Surrogate-model predictions

| Compound | Case | Method | Result |
|---|---|---|---|
| wurtzite GaN | Li_Ga-Sn_Ga complex | ML-HSE06 | binding energy (positive if they attract) (Fermi level at the conduction band's bottom) 1.01 eV |
| germanium | As replacing a Ge atom next to an extra, interstitial Be atom | estimated HSE06 | binding energy with pair and constituents neutral 0.42 eV |
| zinc-blende InP | complex of Hf on the In sublattice and a vacancy left by a missing In atom at nearest-neighbour separation | surrogate HSE06 | E_B (neutral) 1.24 eV |
| monoclinic ZrO2 | extra, interstitial N atom beside Cl in place of one O atom | ML-estimated HSE06 | binding energy (positive if they attract) (Cl_O(+1) + N_i(+2) → Cl_O–N_i(+3)) -0.17 eV |